{"formula": "Pnma SrZrO3(101) on P-1 Te3SeO8(001)", "xc": "ML-r²SCAN+rVV10 with HSE06 band edges", "VBM of the film relative to the substrate [eV]": -0.09}